Surrogate-model predictions

ML-predicted DFT-HSE06 gives a Na–H defect pair (Na_{Si}–H_{i}) in β-Si3N4 (space group P63/m, #176) (remark: shallow levels aren't counted) a (0/1+) CTL above the VBM of 0.41 eV.